Estimated by a model fitted to DFT

Q: What does estimated r²SCAN+rVV10 give for Fm-3m Rb2O(111) on P42/ncm AuI(001)?
A: The ideal work of separation is 0.41 J m⁻².

Task: estimate the estimated r²SCAN+rVV10 result for a tetragonal TiAl(110)/hexagonal Mg(101̄0) stack.
Answer: ideal work of separation 1.88 J m⁻²